formula, symmetry, case, theory, result
Sr2Rh3GeB4, No. 115, -, ML-r2SCAN, width of the hyperbolic frequency range 0.000 eV
Ta4AsCSe2, R-3m, -, ML-r2SCAN, B 111 GPa
Cr3VTe8, P-1, -, ML-r²SCAN+rVV10, interband contribution to ε_2 at 2 eV 11.9
BaPd2CdNi, No. 129, -, ML-r2SCAN, interband contribution to ε_2 at 3 eV 10.5
CuIrCr2Te6, No. 156, -, ML-r²SCAN+rVV10, "lowest energy among non-FM spin configurations, referenced to FM -1 meV per magnetic atom"
NbWZn2, No. 123, -, ML-r2SCAN, interband contribution to ε_2 at 1.25 eV 25.9
BaBe3SnN4, No. 8, -, ML-r2SCAN, total infrared absorption intensity 9873 km/mol
Cu2ZrI6, Pc, -, ML-r²SCAN shifted to the HSE06 gap, RI at 589 nm (along c) 2.66
olivine-type LiCdPO4, -, 300 K, ML-r2SCAN, median group velocity v_g of the heat carriers 2.85 km s⁻¹
TbMn6Te6, No. 191, -, ML-r2SCAN, volume per atom 25.3 A^3/atom
Ba3GaO6, No. 14, -, ML-r2SCAN, Poisson's ratio σ 0.350
Lu3Sb3PbSe11, No. 15, -, ML-r²SCAN+rVV10, band-gap shift per unit pressure -84 meV/GPa